Machine-learning estimates, not calculations

compound & symmetry & system & theory & kinetic barrier to long-range diffusion [eV] \\
\hline
Cu2O & Pn-3m & diffusing S interstitials in the +2 charge state, cuprite & ML-predicted r2SCAN & 0.72 \\